Estimates, from a fitted model

For each compound: ML-estimated thermal conductivity [W/(cm K)]; ML-estimated atomic volume [Å³]
Cs2ZrSe3: 0.0073 37.0
NiAs3: 0.16 17.59
CaLa2PtO5: 0.023 14.43
K3La3Te7PbO27: 0.020 14.70
Li3Sb2I6Cl3: 0.0042 32.2
Ba0.26Sr0.74SnO3: 0.032 13.33
CdSnSb2: 0.034 33.9
Mn0.97Fe0.02Mg0.005Si0.15C0.85O3 (R-3c): 0.037 10.39
Al0.3In0.7As: 0.066 26.1
Zr0.91Ti0.09CoSb: 0.12 18.48
Nb2PdS6: 0.13 18.96
Fe2Ge2O7 (C2/m): 0.076 11.57
RbBiTe2: 0.0068 38.0
SnCl4: 0.013 31.7
CsH8O4F: 0.009 11.02
Cd0.98Be0.02Te (F-43m): 0.033 33.0